Pb15SnO17 (Pmm2)
functional: ML-r²SCAN+rVV10 and r²SCAN
stiffness matrix element C33: 50 GPa

triclinic Y4AuTa11O36 (P-1, #2)
functional: ML-r²SCAN
stiffness matrix element C33: 265 GPa

hexagonal CeRh3Sn2 (P6mm, #183)
functional: ML-r²SCAN
stiffness matrix element C33: 254 GPa

trigonal GaGeAsS (P3m1, #156)
functional: ML-r²SCAN+rVV10
stiffness matrix element C33: 31 GPa

Zr2Pd2Al (Cmmm)
functional: ML-r²SCAN
stiffness matrix element C33: 188 GPa

hexagonal Y7Rh3 (P63mc, #186)
functional: ML-r²SCAN
stiffness matrix element C33: 88 GPa

rhombohedral YSc4Se3 (R-3, #148)
functional: ML-r²SCAN
stiffness matrix element C33: 120 GPa

monoclinic WSn2 (C2/m, #12)
functional: ML-r²SCAN
stiffness matrix element C33: 201 GPa

monoclinic Sr2Sc2Ga3 (C2/m, #12)
functional: ML-r²SCAN
stiffness matrix element C33: 76 GPa

monoclinic NiAu5 (C2/m, #12)
functional: ML-r²SCAN
stiffness matrix element C33: 187 GPa

tetragonal EuAu2Si2 (I4/mmm, #139)
functional: ML-r²SCAN
stiffness matrix element C33: 176 GPa

tetragonal Ba4SiP (P4/mmm, #123)
functional: ML-r²SCAN
stiffness matrix element C33: 50 GPa

Cr2MoCoB3 (Cmcm)
functional: ML-r²SCAN
stiffness matrix element C33: 520 GPa

tetragonal Nb3VAs4 (I4/mmm, #139)
functional: ML-r²SCAN
stiffness matrix element C33: 303 GPa

tetragonal Tl2In4GeSe8 (P4, #75)
functional: ML-r²SCAN+rVV10
stiffness matrix element C33: 53 GPa

orthorhombic VRu6Pd5 (Cmmm, #65)
functional: ML-r²SCAN
stiffness matrix element C33: 365 GPa

BaTi3Ga5 (C2/m)
functional: ML-r²SCAN
stiffness matrix element C33: 143 GPa

triclinic sodium pyrosulphate (P-1, #2)
functional: ML-r²SCAN
stiffness matrix element C33: 55 GPa

monoclinic Te3H4C26N15F12 (P21/m, #11)
functional: ML-r²SCAN+rVV10
stiffness matrix element C33: 34 GPa

FeCoTi (P-3m1)
functional: ML-r²SCAN
stiffness matrix element C33: 304 GPa

tetragonal Sc5As4F (I4/m, #87)
functional: ML-r²SCAN+rVV10
stiffness matrix element C33: 199 GPa

HgZn4Te5 (R3m)
functional: ML-r²SCAN+rVV10
stiffness matrix element C33: 94 GPa

monoclinic Zn2PdSe4 (C2/m, #12)
functional: ML-r²SCAN
stiffness matrix element C33: 88 GPa

monoclinic Zr6Mn6Pt8CN3 (C2/m, #12)
functional: ML-r²SCAN
stiffness matrix element C33: 307 GPa